Machine-learning estimates, not calculations

ML-hybrid DFT (HSE06) run on monoclinic HfO2, Li–W defect pair (Li_i–W_Hf) finished: binding energy E_b ((W_Hf–Li_i)⁺ from W_Hf⁰ + Li_i⁺, isolated defects minus complex) = 0.15 eV
estimated hybrid DFT (HSE06) run on 4H-SiC, Co–Be defect pair (Co_i–Be_Si) (remark: shallow levels aren't counted) finished: (0/-) charge transition level above the VBM = 1.59 eV